Neural-network predictions

Q: What does ML-r²SCAN give for tetragonal K3MnH5 [P4/mbm, No. 127]?
A: The electron effective mass is 2.30 m_e.

Task: estimate the ML-r²SCAN result for orthorhombic NbCrP (001) [Pnma, No. 62].
Answer: surface energy 2.36 J/m2

Q: What does ML-r²SCAN give for hexagonal Y4MnOSe6 [P63mc, No. 186] (at 300 K)?
A: The isotopically pure lattice thermal conductivity is 0.64 W/(m K).

Task: estimate the ML-r²SCAN result for Mo25Ni9Zr66 glass (remark: a learned potential made the glass).
Answer: density 7.39 g/cm³

Q: What does ML-r2SCAN+rVV10 give for tetragonal Ba5Tl2Bi [I4/mcm, No. 140]?
A: The bulk modulus is 21.3 GPa.

Q: What does ML-HSE give for a Bi-on-Sc antisite in monoclinic BiScSe3 [P21/m, No. 11] (remark: further charges may be stable)?
A: The transition level above valence band (+1/0) is 0.01 eV.

Task: estimate the ML-r²SCAN result for Cd in Ta at 500 K.
Answer: free energy of segregation to grain boundaries -0.43 eV

Q: What does ML-r²SCAN give for triclinic Sc2Rh5GaB2 [P-1, No. 2]?
A: The shear modulus is 89 GPa.

Task: estimate the ML-r2SCAN with HSE06 band edges result for the 4H-SiC(000-1)/AuCu interface (remark: this method failed a lab check).
Answer: electron barrier 1.33 eV

Q: What does ML-r²SCAN give for the BAs(001)/HfNi2Ga interface?
A: The interface energy is 0.73 J/m².

Q: What does ML-r2SCAN+rVV10 give for P63/mmc GaS(0001) on P4/mmm Ca3BN3(110) (remark: this method failed a lab check)?
A: The work of separation is 0.43 J/m².

Task: estimate the ML-HSE06 with spin–orbit coupling result for an InP/GaAs1−xSbx (x = 0.375) heterostructure, coherently strained to (001)-oriented InP (remark: this method failed a lab check).
Answer: hole barrier from the first layer into the second -0.79 eV

Task: estimate the ML-r2SCAN with HSE06's shift result for amorphous Mg0.62La0.3Te0.08O1.23 (remark: a learned potential made the glass; this method failed a lab check).
Answer: predicted Tauc gap 4.37 eV

Task: estimate the ML-r²SCAN result for orthorhombic Rb2CaH4 (001) [Pnma, No. 62].
Answer: ionization potential 4.22 eV

Q: What does ML-HSE06 with spin–orbit coupling give for a Zn0.8125Cd0.1875S0.625Se0.375/Si heterostructure, coherently strained to (001)-oriented Si0.75Ge0.25 (remark: this method failed a lab check)?
A: The electron barrier from the first layer into the second is -0.28 eV.

Q: What does ML-r²SCAN give for tetragonal Hg2CdTe3 [I-4m2, No. 119]?
A: The formation energy is -0.32 eV/atom.